Estimates for ideal, clean interfaces

estimated r²SCAN+rVV10 run on I41md TaP(101) on Pm-3m YbHg(110) finished: work of separation W_sep = 2.39 J/m²
estimated r²SCAN+rVV10 run on tetragonal PaAs₂(001) on a tetragonal PbClF(001) substrate (remark: this method failed a lab check: work of separation) finished: work of separation W_sep = 0.97 J/m²
estimated r²SCAN+rVV10 run on cubic SrHg(100) on a tetragonal TiAl(110) substrate finished: work of separation W_sep = 2.16 J/m²
estimated r²SCAN+rVV10 run on tetragonal CuAu(001) on a rhombohedral KYS₂(101̄4) substrate (remark: this method failed a lab check: work of separation) finished: work of separation W_sep = 1.25 J/m²
estimated r²SCAN+rVV10 run on TiSi₂(021) (Cmcm) on a rhombohedral InF₃(101̄1) substrate (remark: this method failed a lab check: work of separation) finished: work of separation W_sep = 1.41 J/m²
estimated r²SCAN+rVV10 run on Cmce CoGe2(201) on P6/mmm LaCu2(0001) finished: work of separation W_sep = 2.4 J/m²
estimated r²SCAN+rVV10 run on P-3m1 TiTe2(0001) on P-3m1 TiS2(0001) (remark: this method failed a lab check: work of separation) finished: work of separation W_sep = 0.3 J/m²
estimated r²SCAN+rVV10 run on Fm-3m TaN(100) on R-3m LaCuO2(01-12) (remark: this method failed a lab check: work of separation) finished: work of separation W_sep = 1.41 J/m²
estimated r²SCAN+rVV10 run on cubic Rh(111) on a tetragonal Ba₂ZrO₄(001) substrate (remark: this method failed a lab check: work of separation) finished: work of separation W_sep = 1.1 J/m²
estimated r²SCAN+rVV10 run on orthorhombic NiGe(001) on a hexagonal FeSn(202̄1) substrate finished: work of separation W_sep = 2.07 J/m²
estimated r²SCAN+rVV10 run on tetragonal Ni₃P(101) on a hexagonal ThIr₅(112̄1) substrate finished: work of separation W_sep = 4.2 J/m²
estimated r²SCAN+rVV10 run on hexagonal Nb₃S₄(101̄0) on a hexagonal BaNiO₃(112̄0) substrate (remark: this method failed a lab check: work of separation) finished: work of separation W_sep = 1.3 J/m²
estimated r²SCAN+rVV10 run on Cu(111)/LiYF₄(101) (scheelite structure) (remark: this method failed a lab check: a work of adhesion's change between two substrates) finished: work of separation W_sep = 0.43 J/m²
estimated r²SCAN+rVV10 run on P42/mnm MnO2(100) on P-421m BaSe3(100) finished: work of separation W_sep = 0.8 J/m²
estimated r²SCAN+rVV10 run on Ba(110)/AlN(101̄0) (wurtzite structure) (remark: this method failed its lab check) finished: work of separation W_sep = 1.58 J/m²
estimated r²SCAN+rVV10 run on tetragonal InBi(001) on an orthorhombic Ca₂Si(001) substrate (remark: this method failed a lab check: work of separation) finished: work of separation W_sep = 0.94 J/m²
estimated r²SCAN+rVV10 run on TiN(001)/VC(110) (rock salt structure) (remark: this method has passed no lab check, and failed one on pairs that react) finished: work of separation W_sep = 2.68 J/m²
estimated r²SCAN+rVV10 run on tetragonal YSi₂(101) on a triclinic CaGe₂O₅(101̄) substrate (remark: this method failed a lab check: work of separation) finished: work of separation W_sep = 1.79 J/m²
estimated r²SCAN+rVV10 run on hexagonal SrCuAs(101̄0) on a cubic ZnCr₂O₄(100) substrate finished: work of separation W_sep = 2.16 J/m²
estimated r²SCAN+rVV10 run on cubic HfMo₂(100) on a hexagonal Pd₂Si(101̄0) substrate finished: work of separation W_sep = 4.31 J/m²
estimated r²SCAN+rVV10 run on TiN(001)/WSi₂(101) (molybdenum disilicide structure) (remark: this method has passed no lab check, and failed one on pairs that react) finished: work of separation W_sep = 1.82 J/m²
estimated r²SCAN+rVV10 run on cubic RuTe₂(100) on a monoclinic Ag₂SiS₃(001) substrate finished: work of separation W_sep = 0.71 J/m²
estimated r²SCAN+rVV10 run on hexagonal TaGe₂(0001) on an orthorhombic BaCu₂Se₂(101) substrate (remark: this method failed a lab check: work of separation) finished: work of separation W_sep = 1.52 J/m²
estimated r²SCAN+rVV10 run on P6/mmm TiB2(10-12) on P-3m1 Ta2C(10-10) finished: work of separation W_sep = 5.27 J/m²
estimated r²SCAN+rVV10 run on Ce(001)/NaCl(001) (rock salt structure) (remark: this method failed a lab check: a work of adhesion's change between two substrates) finished: work of separation W_sep = 0.38 J/m²
estimated r²SCAN+rVV10 run on rhombohedral RbIO₃(112̄0) on a rhombohedral NaRhO₂(101̄4) substrate finished: work of separation W_sep = 0.99 J/m²
estimated r²SCAN+rVV10 run on tetragonal Ga₂Te₅(100) on a rhombohedral NaLuS₂(0001) substrate finished: work of separation W_sep = 0.36 J/m²
estimated r²SCAN+rVV10 run on P63/mmc Hf(0001) on Pm-3m NdB6(111) finished: work of separation W_sep = 3.18 J/m²
estimated r²SCAN+rVV10 run on hexagonal HfB₂(101̄1) on a cubic TbMg(110) substrate finished: work of separation W_sep = 2.69 J/m²
estimated r²SCAN+rVV10 run on cubic PdAs₂(100) on a cubic GaP(100) substrate (remark: this method failed a lab check: work of separation) finished: work of separation W_sep = 1.45 J/m²
estimated r²SCAN+rVV10 run on trigonal Ti₃O(0001) on a hexagonal TaGe₂(0001) substrate finished: work of separation W_sep = 4.84 J/m²
estimated r²SCAN+rVV10 run on cubic ZrB₁₂(110) on a tetragonal TaRu(101) substrate finished: work of separation W_sep = 4.76 J/m²